Compound; Space group; System; Functional; Isotopically pure κ_ph [W m⁻¹ K⁻¹]
triclinic Al3SbO7; #2; 300 K; ML-r2SCAN; 17.2